# Output of a DFT surrogate

Cs3Ca2SnBr9 in Pbca by ML-r2SCAN+rVV10 => E_form -1.97 eV atom⁻¹
Cs2Po in Fm-3m by ML-r2SCAN => estimated E_gap 1.84 eV
Cs3PaGe2O8 in P-3m1 by ML-HSE06 => estimated E_gap 4.92 eV
CuAu(101)/ThO2(111) interface by ML-r2SCAN+rVV10 with HSE06 band edges => E_c − E_F at the interface 2.87 eV
Ag2InGeS4 in I-4 by ML-HSE06 => estimated E_gap 0.00 eV
Ba2Sn3O8 in P6_3mc by ML-HSE06 => high-frequency relative permittivity 3.36
CoCd3In8Sn4P16 in I-4m2 by ML-r2SCAN+rVV10 => modulus of elasticity in shear 32.8 GPa
Al4CO4(010)/InNbO4(010) heterojunction by ML-r2SCAN+rVV10 with HSE06 band edges => valence band step from InNbO4 to Al4CO4 0.84 eV
Ti2GeO6 in P-42_1m by ML-r2SCAN => K_0 242 GPa
PdAg15(10-12) surface in P-6m2 by ML-r2SCAN => workfunction 4.28 eV
Rb4SrHg3F12 in Im-3m by ML-r2SCAN => estimated E_gap 2.02 eV
I4/m Ti5Se4(100) on I4/mcm W5Si3(110) by ML-r2SCAN+rVV10 (remark: this method failed a lab check) => work of separation W_sep 1.71 J m⁻²